Estimated by a model fitted to DFT

With estimated r²SCAN+rVV10, we obtain for Fm-3m SnF3(110) on P63mc InN(11-20) a work of interfacial separation of 0.87 J/m2.
With estimated r²SCAN+rVV10, we obtain for I4/mcm Zr2Si(101) on P-62m Pt2Ge(10-10) a work of interfacial separation of 4.36 J/m2.
With estimated r²SCAN+rVV10, we obtain for Mg (0001)/CaCO3 (10−14) (remark: this method failed a lab check: a work of adhesion's change between two substrates) a work of separation (WoS) of 0.46 J/m2.
Calculations on rhombohedral Bi2Te2Se (0001) with an orthorhombic YGe (111) overlayer with estimated r²SCAN+rVV10 (remark: this method failed a lab check: work of separation) yield a work of interfacial separation of 0.64 J/m2.